According to ML-r2SCAN+rVV10 with HSE06 band edges, tetragonal AlGaAs2(100) [zincblende (110)] deposited on tetragonal ZnGeAs2(110) has a valence offset (film less substrate) of -0.40 eV.

At the ML-r2SCAN+rVV10 with HSE06 band edges level, hexagonal AgCoO2(10-10) deposited on orthorhombic BaNb2O6(010) shows a valence offset (film less substrate) of 1.58 eV.

According to ML-r2SCAN+rVV10 with HSE06 band edges, P42/mnm MgF2(101) on P213 OsSi(110) has a valence offset (film less substrate) of -5.98 eV.

According to ML-r2SCAN+rVV10 with HSE06 band edges, SnSe(100) (Pnma) deposited on monoclinic Ta2O5(110) has a valence offset (film less substrate) of 2.73 eV.

At the ML-r2SCAN+rVV10 with HSE06 band edges level, P-1 HfZrO4(001) [baddeleyite (001)] on F-43m VFeSb(100), fit 2 shows a valence offset (film less substrate) of -3.35 eV.

According to ML-r2SCAN+rVV10 with HSE06 band edges, Fm-3m Na2S(110) on F-43m GaN(110) has a valence offset (film less substrate) of -0.48 eV.

At the ML-r2SCAN+rVV10 with HSE06 band edges level, tetragonal Zn3P2(001) deposited on tetragonal CuInSe2(101) shows a valence offset (film less substrate) of 0.52 eV.

At the ML-r2SCAN+rVV10 with HSE06 band edges level, hexagonal WS2(0001) deposited on cubic YNiSb(110) shows a valence offset (film less substrate) of -0.88 eV.

At the ML-r2SCAN+rVV10 with HSE06 band edges level, trigonal CaSb2O6(11-20) deposited on orthorhombic YF3(010) shows a valence offset (film less substrate) of 1.95 eV.

According to ML-r2SCAN+rVV10 with HSE06 band edges, F-43m AlP(111)B on P63/m Si3N4(0001), fit 2 has a valence offset (film less substrate) of 0.18 eV.

At the ML-r2SCAN+rVV10 with HSE06 band edges level, tetragonal MgGeAs2(001) deposited on rhombohedral Sb2Te2Se(0001) shows a valence offset (film less substrate) of -0.16 eV.

According to ML-r2SCAN+rVV10 with HSE06 band edges, cubic K2SiF6(111) deposited on tetragonal CuInS2(110) has a valence offset (film less substrate) of -4.86 eV.

According to ML-r2SCAN+rVV10 with HSE06 band edges, P-3m1 SnS2(0001) on I-42d CuGaS2(110), fit 2 has a valence offset (film less substrate) of -1.36 eV.

At the ML-r2SCAN+rVV10 with HSE06 band edges level, I4/m Ga2Te5(101) on R-3m Sr2NBr(0001) shows a valence offset (film less substrate) of 0.19 eV.

According to ML-r2SCAN+rVV10 with HSE06 band edges, hexagonal MoTe2(0001) deposited on tetragonal CuInS2(110) has a valence offset (film less substrate) of 0.34 eV.

According to ML-r2SCAN+rVV10 with HSE06 band edges, P-3m1 TiS2(0001) on Fd-3m MgAl2O4(100) has a valence offset (film less substrate) of 3.36 eV.

At the ML-r2SCAN+rVV10 with HSE06 band edges level, tetragonal Si3Ge(112) [diamond structure (110)] deposited on cubic SrTiO3(110) shows a valence offset (film less substrate) of 3.21 eV.

According to ML-r2SCAN+rVV10 with HSE06 band edges, Pm-3m Ca3SnO(100) on Pnma Sb2Se3(100) has a valence offset (film less substrate) of 1.70 eV.

According to ML-r2SCAN+rVV10 with HSE06 band edges, P-3m1 Ba5Nb4O15(0001) on I-42d CuInSe2(103) has a valence offset (film less substrate) of -2.19 eV.

According to ML-r2SCAN+rVV10 with HSE06 band edges, Fm-3m Mg2Sn(111) on C2/c MgGeO3(110) has a valence offset (film less substrate) of 4.63 eV.

According to ML-r2SCAN+rVV10 with HSE06 band edges, rhombohedral KNdTe2(10-14) deposited on trigonal SiO2(10-11), fit 4 (remark: 4f levels left out) has a valence offset (film less substrate) of 4.01 eV.

At the ML-r2SCAN+rVV10 with HSE06 band edges level, hexagonal TlInS2(0001) deposited on orthorhombic BaPdS2(010) shows a valence offset (film less substrate) of 0.58 eV.

At the ML-r2SCAN+rVV10 with HSE06 band edges level, cubic Ge(100) deposited on tetragonal CuInS2(101) shows a valence offset (film less substrate) of 0.86 eV.

According to ML-r2SCAN+rVV10 with HSE06 band edges, cubic SrTiO3(110) deposited on cubic SrF2(111), fit 2 has a valence offset (film less substrate) of 3.00 eV.

According to ML-r2SCAN+rVV10 with HSE06 band edges, orthorhombic FeSe2(010) deposited on orthorhombic Ca3SiO(100) has a valence offset (film less substrate) of -0.66 eV.

According to ML-r2SCAN+rVV10 with HSE06 band edges, trigonal SnS2(0001) deposited on cubic ZrOS(110) has a valence offset (film less substrate) of -0.64 eV.

According to ML-r2SCAN+rVV10 with HSE06 band edges, cubic MgS(100) deposited on cubic BeS(100) has a valence offset (film less substrate) of -0.57 eV.

According to ML-r2SCAN+rVV10 with HSE06 band edges, orthorhombic CsS(010) deposited on hexagonal MoSe2(0001) has a valence offset (film less substrate) of 0.60 eV.

At the ML-r2SCAN+rVV10 with HSE06 band edges level, tetragonal Ba2SnO4(001) deposited on cubic LaAlO3(110) shows a valence offset (film less substrate) of 1.29 eV.

At the ML-r2SCAN+rVV10 with HSE06 band edges level, orthorhombic SiSe2(010) deposited on cubic NaF(100) shows a valence offset (film less substrate) of 2.27 eV.

At the ML-r2SCAN+rVV10 with HSE06 band edges level, Fm-3m SrTe(100) on F-43m InP(100), fit 2 shows a valence offset (film less substrate) of -0.30 eV.

According to ML-r2SCAN+rVV10 with HSE06 band edges, Fm-3m LiBr(100) on Pm-3m LaAlO3(100), fit 3 has a valence offset (film less substrate) of 0.77 eV.